Surrogate-model predictions

surrogate r²SCAN+rVV10 predicts that VIr3 (110) grown on Pd4Se (100) has a work of separation per unit area of 4.47 J/m^2.
surrogate r²SCAN+rVV10 gives Sm (0001) grown on InTe (111) a work of separation per unit area of 2.13 J/m^2.
surrogate r²SCAN+rVV10 predicts that PdTe2 (0001) grown on BaMg2Bi2 (0001) (remark: this method failed a lab check: work of separation) has a work of separation per unit area of 0.7 J/m^2.
surrogate r²SCAN+rVV10 gives Fm-3m Au(110) on P213 CoSi(110) a work of separation per unit area of 2.58 J/m^2.
surrogate r²SCAN+rVV10 predicts that Mo (110) grown on RuO2 (100) has a work of separation per unit area of 4.78 J/m^2.
surrogate r²SCAN+rVV10 gives BaHBr (001) grown on MgSb2O6 (001) a work of separation per unit area of 0.76 J/m^2.
surrogate r²SCAN+rVV10 predicts that P63/mmc Cr2AlC(0001) on P212121 GeF2(101) (remark: this method failed a lab check: work of separation) has a work of separation per unit area of 1.88 J/m^2.
surrogate r²SCAN+rVV10 predicts that the interface between CuZn (110) and ScPO4 (100) (remark: this method failed a lab check: a work of adhesion's change between two substrates) has an interface separation energy of 0.59 J/m^2.
surrogate r²SCAN+rVV10 predicts that Au (111) grown on K2SO4 (100) (remark: this method failed a lab check: work of separation) has a work of separation per unit area of 0.3 J/m^2.
surrogate r²SCAN+rVV10 gives Mo2C (101) grown on hexagonal MoTe2 (0001) (remark: this method failed a lab check: work of separation) a work of separation per unit area of 1.5 J/m^2.
surrogate r²SCAN+rVV10 predicts that RuSi (100) grown on ZnCO3 (10-14) has a work of separation per unit area of 0.66 J/m^2.
surrogate r²SCAN+rVV10 predicts that SiTe2 (10-10) grown on Co2B (101) has a work of separation per unit area of 2.47 J/m^2.
surrogate r²SCAN+rVV10 gives Pmmn Cu3Sn(100) on I-42d CuInSe2(101) (remark: this method failed a lab check: work of separation) a work of separation per unit area of 0.95 J/m^2.
surrogate r²SCAN+rVV10 gives P63mc ZnO(0001)A on P42/mnm GeO2(110) a work of separation per unit area of 2.17 J/m^2.
surrogate r²SCAN+rVV10 predicts that Pd4Se (110) grown on Bi2Te2S (0001) (remark: this method failed a lab check: work of separation) has a work of separation per unit area of 1.55 J/m^2.
surrogate r²SCAN+rVV10 gives the interface between Sr (001) and InTaO4 (−111) (remark: this method failed a lab check: a work of adhesion's change between two substrates) an interface separation energy of 2.42 J/m^2.
surrogate r²SCAN+rVV10 gives MoO3 (100) grown on NaLuS2 (10-14) a work of separation per unit area of 0.69 J/m^2.
surrogate r²SCAN+rVV10 predicts that TaN (10-11) [P-6m2] grown on Ni2Si (100) has a work of separation per unit area of 4.52 J/m^2.
surrogate r²SCAN+rVV10 predicts that cubic GeTe (100) grown on LaP (100) has a work of separation per unit area of 1.25 J/m^2.
surrogate r²SCAN+rVV10 gives Fm-3m Pd(100) on Pnma Ir2Si(100) a work of separation per unit area of 3.9 J/m^2.
surrogate r²SCAN+rVV10 gives Ta2Se3 (10-1) grown on K2PtCl4 (001) (remark: this method failed a lab check: work of separation) a work of separation per unit area of 0.19 J/m^2.
surrogate r²SCAN+rVV10 predicts that InF3 (10-14) grown on TiO2 (101) [I4_1/amd] has a work of separation per unit area of 1.46 J/m^2.
surrogate r²SCAN+rVV10 gives SrTiO3 (110) grown on Cu3TaSe4 (110) a work of separation per unit area of 0.81 J/m^2.
surrogate r²SCAN+rVV10 gives Sc3InN (110) grown on SrMg2N2 (0001) (remark: this method failed a lab check: work of separation) a work of separation per unit area of 1.55 J/m^2.
surrogate r²SCAN+rVV10 predicts that Mo5Ge3 (101) grown on Sr3SiO5 (110) (remark: this method failed a lab check: work of separation) has a work of separation per unit area of 1.41 J/m^2.
surrogate r²SCAN+rVV10 predicts that SrSn (111) grown on CuInO2 (01-12) (remark: this method failed a lab check: work of separation) has a work of separation per unit area of 1.31 J/m^2.
surrogate r²SCAN+rVV10 predicts that Bi(0001) on N-ended Ti3AlN(111) (antiperovskite structure) (remark: this method has passed no lab check, and failed one on pairs that react) has an interface separation energy of 0.7 J/m^2.
surrogate r²SCAN+rVV10 predicts that YbPd (110) grown on Ta2N (10-10) has a work of separation per unit area of 2.68 J/m^2.
surrogate r²SCAN+rVV10 predicts that I-42d CdSiAs2(101) on P63mc InN(11-20) has a work of separation per unit area of 0.69 J/m^2.
surrogate r²SCAN+rVV10 gives CuS2 (100) grown on Pt2Si (100) a work of separation per unit area of 1.38 J/m^2.
surrogate r²SCAN+rVV10 gives P63/mmc Co(10-10) on P4/nmm NdOCl(001) (remark: this method failed a lab check: work of separation) a work of separation per unit area of 0.6 J/m^2.
surrogate r²SCAN+rVV10 gives trigonal SiO2 (10-11) grown on Ca3BiN (110) a work of separation per unit area of 2.11 J/m^2.